# Estimates from a network trained on simulations for real and hypothetical materials

Calculations on amorphous Fe2O3 deposited on Si with ML-r2SCAN with hybrid band edges (remark: a learned potential made the glass; this method failed a lab check) yield a conduction-band edge of Fe2O3 above that of Si of 0.54 eV.

With ML-r2SCAN, we obtain for Ti3Pt5 on AlSb(110) an interfacial energy σ of 0.35 J m-2.